Rough figures, taken from calculations and perturbed at random.

[approximate DFT-r2SCAN] The ΔE_seg (deepest site) for Zr in the Al matrix (T = 450 K) is about -1.03 eV.
The value we adopt for the approximate DFT-r2SCAN ΔE_seg (deepest site) of Sc in the Ir matrix (T = 750 K) is -1.0 eV.
Approximate DFT-r2SCAN predicts the ΔE_seg (deepest site) for Pt in the Ti matrix (T = 750 K) to be about -0.45 eV.
For the ΔE_seg (deepest site) for H in the Ir matrix (T = 550 K), the approximate DFT-r2SCAN value is about -0.80 eV.
This section concerns Re in the Rh matrix (T = 500 K), whose ΔE_seg (deepest site) in approximate DFT-r2SCAN is about 0.1 eV.
In the case of S in the Al matrix (T = 600 K), the ΔE_seg (deepest site) from approximate DFT-r2SCAN is -1.32 eV.
If approximate DFT-r2SCAN is used for Mo in the W matrix (T = 800 K), the resulting ΔE_seg (deepest site) is about -0.29 eV.
